1. In$_4$YSr$_3$(1 0 3) surface [P4/mmm]: ML-RPBE RPBE-calculated adsorption energy E$_{ads}$ for OH -1.8 eV
2. PtIr2Ga2 [C2/m]: ML-r2SCAN intraband plasma frequency 4.6 eV
3. a-ZrTiLaO$_x$ (Zr:Ti:La = 51:34:15): ML-r²SCAN with HSE06's shift (remark: a learned potential made the glass; this method failed a lab check) estimated Tauc band gap 4.4 eV
4. AlGeAsO$_6$ [P4$_2$nm]: ML-r2SCAN B$_0$ 251 GPa
5. C$_{14}$H$_{20}$MnN$_2$O$_{10}$(0 1 0) surface [Pc], from the bulk band edges: ML-HSE06 ionisation energy 5.9 eV
6. Pnnm In4Se3(010) on R3m InGaZnO4(11-20): ML-r²SCAN+rVV10 with HSE06 band edges band offset VBM(In$_4$Se$_3$) − VBM(InGaZnO$_4$) 2.6 eV
7. a-Al–Ge–As–Se (16 at.% Al, 6 at.% Ge, 31 at.% As and 47 at.% Se): ML-r²SCAN+D3 (remark: a learned potential made the glass) energy of formation -0.3 eV/atom
8. Al$_5$Ni$_3$Ba$_2$ [Ibam]: ML-r2SCAN formation enthalpy -0.3 eV/atom
9. Sc3In3ZrTe8 [R-3m]: ML-r²SCAN+rVV10 (remark: without LO-TO splitting) highest optical phonon frequency at Γ 231 cm^-1
10. ZnBe2Se3 [Imm2], neutral Be vacancy, Be-rich: ML-r2SCAN formation energy E$_f$ 3.8 eV
11. OsPt on amorphous Al2O3: ML-r2SCAN (remark: a learned potential made the glass) work of adhesion W$_{ad}$ for rigid separation 1.4 J/m^2
12. CdMgLi$_2$Sb$_2$ [P-4m2]: ML-HSE06+D3 estimated energy gap 1.3 eV
13. In0.1875Al0.125Ga0.6875As/Zn0.5Cd0.5S on ZnSe(001): ML-HSE06 + spin-orbit coupling (remark: this method failed a lab check) band offset CBM(Zn$_{0.5}$Cd$_{0.5}$S) − CBM(In$_{0.1875}$Al$_{0.125}$Ga$_{0.6875}$As) -0.2 eV
14. Y2Cu4InGe3 [P-4m2]: ML-r2SCAN formation enthalpy -0.5 eV/atom
15. orthorhombic Ca$_2$SiO$_4$(100)/hexagonal InN(10-10): ML-r²SCAN+rVV10 (remark: this method failed a lab check) work of interfacial separation 1.3 J/m^2
16. Pd$_3$Te$_4$ [Fd-3m]: ML-r2SCAN estimated energy gap 0.0 eV